These calculated values have been blurred a little, so none is exact

Calculations on the H–C complex (H<sub>i</sub>–C<sub>O</sub>) in low quartz (SiO<sub>2</sub>) with approximate HSE06 hybrid DFT yield a binding energy of the complex (C<sub>O</sub><sup>0</sup> + H<sub>i</sub><sup>-</sup> ⇌ (C<sub>O</sub>-H<sub>i</sub>)<sup>-</sup>, > 0 is attractive) of 4.81 eV.
Calculations on the vacancy–Ga complex (Va<sub>Sb</sub>–Ga<sub>Sb</sub>) in GaSb with approximate HSE06 hybrid DFT (remark: Ga_Sb–v_Sb(0) may not be converged; Ga_Sb–v_Sb can rearrange into a lower defect; Ga_Sb(0) may not be converged; v_Sb can rearrange into a lower defect) yield a binding energy of the complex (neutral pair from neutral constituents, > 0 is attractive) of 1.16 eV.
Calculations on the Zr–Ti complex (Zr<sub>Hf</sub>–Ti<sub>Hf</sub>) in monoclinic HfO<sub>2</sub> [#14] with approximate HSE06 hybrid DFT yield an acceptor ionization energy (0/−) of 3.75 eV.
Calculations on F on O's site next to N on O's site in rutile SnO2 [P42/mnm] with approximate HSE06 hybrid DFT yield a (+/0) CTL above the VBM of 2.53 eV.
With approximate HSE06 hybrid DFT, we obtain for P on Si's site next to a vacancy of Si in 4H-SiC [P63mc] (remark: P_Si–v_Si can rearrange into a lower defect; v_Si can rearrange into a lower defect) a binding energy of the complex (P<sub>Si</sub><sup>+</sup> + Va<sub>Si</sub><sup>2-</sup> ⇌ (P<sub>Si</sub>-Va<sub>Si</sub>)<sup>-</sup>, > 0 is attractive) of 1.33 eV.
With approximate HSE06 hybrid DFT, we obtain for a native N interstitial (N<sub>i</sub>) in AlN an acceptor ionization energy (0/−) of 2.22 eV.
With approximate HSE06 hybrid DFT, we obtain for the Cu–Be complex (Cu<sub>Ga</sub>–Be<sub>Ga</sub>) in GaAs an acceptor ionization energy (0/−) of -0.35 eV.
With approximate r2SCAN meta-GGA, we obtain for diffusion of Ti-site Ge via Ti vacancies in rock salt TiC [#225] (remark: The search reached its limit of time before it had tried every likely hop, so a lower path is likelier than usual; The C atoms round a vacancy of Ti can bond to each other in many ways, of which a search meets only some) a 3D migration energy barrier E<sub>m</sub> of 4.2 eV.
With approximate HSE06 hybrid DFT, we obtain for the P–Hf complex (P<sub>Si</sub>–Hf<sub>Si</sub>) in beta-Si<sub>3</sub>N<sub>4</sub> (remark: some electrons of Hf_Si(-2) may be the host's own) a binding energy of the complex (Hf<sub>Si</sub><sup>2-</sup> + P<sub>Si</sub><sup>-</sup> ⇌ (Hf<sub>Si</sub>-P<sub>Si</sub>)<sup>3-</sup>, > 0 is attractive) of 1.32 eV.
With approximate HSE06 hybrid DFT, we obtain for Hf on Y's site next to N on O's site in cubic Y2O3 [Ia-3] a (3+/+) CTL below the CBM of 4.16 eV.
With approximate HSE06 hybrid DFT, we obtain for the H–vacancy complex (H<sub>i</sub>–Va<sub>Zr</sub>) in ordered Hf<sub>0.5</sub>Zr<sub>0.5</sub>O<sub>2</sub> [#7] (ordered alloy) (remark: the host may rearrange around v_Zr–H_i(0)) an acceptor ionization energy (0/−) of 1.82 eV.
Calculations on C on S's site next to Nb on Mo's site in 2H-MoS2 [P63/mmc] with approximate HSE06 hybrid DFT yield a binding energy of the complex (E<sub>F</sub> at the VBM, > 0 is attractive) of -0.03 eV.
With approximate HSE06 hybrid DFT, we obtain for interstitial Cu diffusion in hexagonal BN [#194] (net charge 0, unpaired electrons: 1) a ΔE<sub>m</sub> for migration in the (0 0 1) plane of 0.28 eV.
With approximate r2SCAN meta-GGA, we obtain for interstitial Cu diffusion in ZnTe (singly positive) a 3D migration energy barrier E<sub>m</sub> of 0.28 eV.
With approximate r2SCAN meta-GGA, we obtain for diffusion of Zr-site Y via Zr vacancies in tetragonal ZrO<sub>2</sub> [#137] (net charge -5) (remark: r2SCAN's barrier changed by -0.88 eV from the smaller supercell to the larger, so it may not be converged in the cell's size; The guest and the vacancy have formal charges of one sign, so they may repel, and be kept together only by the definition; With this defect the whole of the smaller supercell can distort from the tetragonal structure, and fall in r2SCAN by 0.9 eV; The lowest form's or the saddle's largest moves, in the smaller cell and then in HSE06, add up to over 0.8 Å, so HSE06's value is less sure) a ΔE<sub>m</sub> for migration in the (0 0 1) plane of 2.93 eV.
Calculations on As on C's site next to Mg on C's site in C [Fd-3m] with approximate HSE06 hybrid DFT yield a (+/0) CTL above the VBM of 2.9 eV.